Predictions of a model fitted to DFT for possibly hypothetical materials:

Crystal  Space group  Method  Transverse speed of sound [km s⁻¹]
MgCoNiSn  F4̄3m, No. 216  ML-r²SCAN  3.08
NRu₂Cu  Fm3̄m, No. 225  ML-r²SCAN  3.50
SrYAl₁₀  Pmmm, No. 47  ML-r²SCAN  3.35
Sc₂Nb₃VAgTe₄Se₈  P6₃mc, No. 186  ML-r²SCAN+rVV10  1.79